Approximate values: calculated results with some random noise added.

Approximate r2SCAN+rVV10 with HSE06 band edges conduction band offset Ec(top layer) − Ec(bottom layer) for monolayer PbO stacked on monolayer BiITe: 2.8 eV.
For the conduction band offset Ec(top layer) − Ec(bottom layer) of MoSeS on HfSe2, approximate r2SCAN+rVV10 with HSE06 band edges yields 0.30 eV.
Entry for monolayer PtS2 stacked on monolayer PtSe2: approximate r2SCAN+rVV10 with HSE06 band edges conduction band offset Ec(top layer) − Ec(bottom layer) = about -0.22 eV.
The approximate r2SCAN+rVV10 with HSE06 band edges functional places the conduction band offset Ec(top layer) − Ec(bottom layer) for monolayer PtSSe stacked on monolayer MoxW1−xSe2 (x = 0.25) at about -0.21 eV.
Note on monolayer PtSe2 stacked on monolayer SnSb2Te4: conduction band offset Ec(top layer) − Ec(bottom layer) with approximate r2SCAN+rVV10 with HSE06 band edges is 0.5 eV.
The table lists the approximate r2SCAN+rVV10 with HSE06 band edges conduction band offset Ec(top layer) − Ec(bottom layer) for In2Se3-tet on arsenene as about -0.4 eV.
Using approximate r2SCAN+rVV10 with HSE06 band edges, we find that the conduction band offset Ec(top layer) − Ec(bottom layer) for monolayer LaOCl stacked on monolayer BiITe is 2.17 eV.
[approximate r2SCAN+rVV10 with HSE06 band edges] The conduction band offset Ec(top layer) − Ec(bottom layer) for monolayer HfSe3 stacked on monolayer PbI2 is -0.15 eV.
The short answer is that the approximate r2SCAN+rVV10 with HSE06 band edges conduction band offset Ec(top layer) − Ec(bottom layer) for monolayer MoxW1−xS2 (x = 0.75) stacked on monolayer MoTeSe is 0.1 eV.
